Values estimated by a neural network for materials that may not exist (not calculations):

Task: estimate the ML-DFT (r2SCAN) result for monoclinic Ca3CuIn3Ge2 (C2/m, No. 12).
Answer: ε2^inter(3 eV) 14.4